Estimates, from a fitted model

Table. ML-estimated bulk modulus [GPa].
Ba₃P₄B₂O₁₆: 71
nickel cobalt oxide Ni₂Co₂O₅: 180
potassium lead bromide KPb₂Br₅: 16
lithium zirconium silicide Li₄Zr₅Si₂₈: 110
NiTeH2O5: 90
barium magnesium chromium oxide BaMgCr₂O₅: 130
Be₄Li₆Te₄O₁₉: 100
FeAsO: 150
B₂PbO₅ (No. 14): 150
ZnSiSe3: 39
Ag1.2Li0.8S (Fm-3m): 54
CaAl₂H₈: 30
lead strontium titanium oxide Pb₀.₈Sr₀.₂TiO₃ (No. 99): 90
Ti3AlB2: 160
erbium titanium sulfide Er₂Ti₂S₇: 80
titanium lead telluride Ti₄Pb₀.₈₅Te₀.₁₅: 110
SrMgSi₂O₆: 100
SRu₄Sb₁₂: 100
PtSi2: 170
Ni₂Mo₃C₀.₃₅N₀.₆₅ (No. 213): 350
KAg₃Rh₂O₆: 90
barium cobalt germanide Ba₂Co₃Ge₂: 49
NdVAsO₀.₈F₀.₂: 100
AlGePt: 150
Ta₂NdRbSi₃O₁₃: 90
Mn₄Cs₁₀EuSb₃As₄: 17
LiBrO3: 30
vanadium germanide V₇Ge (No. 139): 170
Re4Te3C12O26: 15
rubidium cobalt chloride Rb₂Co₄Cl₇: 19
manganese ruthenium rhodium oxide MnRuRhO: 200
CaSb₂Rh₂: 90